Surrogate-model predictions

zinc-blende ZnSe, complex of beryllium at a zinc site and magnesium on the zinc site by estimated HSE06 → binding energy (positive if they attract) (Be_Zn(0) + Mg_Zn(0) → Be_Zn–Mg_Zn(0)) 0.08 eV
2H-WS2 [P63/mmc], nearest-neighbour pair of the Re-on-W substitution and an extra Na atom between lattice sites by surrogate HSE06 → binding energy with pair and constituents neutral 0.48 eV
cuprite Cu2O, Ta on Cu's site next to Ti on Cu's site by ML-predicted HSE06 → binding energy in the neutral charge state -0.84 eV
germanium, complex of substitutional Se on the Ge sublattice and a H atom at an interstitial site by estimated HSE06 → E_B (neutral) 1.91 eV
3C-SiC [F-43m], substitutional Be on the C sublattice paired with Bi in place of one Si atom by ML-predicted HSE06 → complex binding energy with E_F at the conduction band's bottom 0.53 eV
β-Si3N4, vacant Si site beside Y substituting for Si by ML-HSE06 → complex binding energy, Y_Si(-1) + v_Si(-2) → Y_Si–v_Si(-3) 0.33 eV
beta-Ga2O3 [C2/m], In on Ga's site next to interstitial vanadium (V, which isn't a vacancy) by estimated HSE06 → binding energy Eb (Fermi energy at the conduction band edge, positive = bound) 0.16 eV
silicon, Ti on Si's site next to interstitial Cu by surrogate HSE06 → equilibrium binding energy at mid-gap 0.27 eV
α-quartz SiO2 [P3221], 1NN complex of an extra Li atom between lattice sites with Te occupying one O site by ML-predicted HSE06 → pair binding energy (Te_O(+2) + Li_i(+1) → Te_O–Li_i(+3)) -1.28 eV
wurtzite GaN, 1NN complex of the Ga vacancy with one W atom in place of a host Ga atom by surrogate HSE06 → pair binding energy at total charge +1 2.87 eV
wurtzite ZnO [P63mc], nearest-neighbor pair of the oxygen vacancy and silver in place of one zinc atom by ML-estimated HSE06 → energy lowering upon pairing, Ag_Zn(0) + v_O(+2) → Ag_Zn–v_O(+2) 0.74 eV
α-Al2O3, Ca_Al-Ta_Al pair by ML-predicted HSE06 → defect-pair binding energy for Ca_Al(-1) + Ta_Al(+1) → Ca_Al–Ta_Al(0) 0.68 eV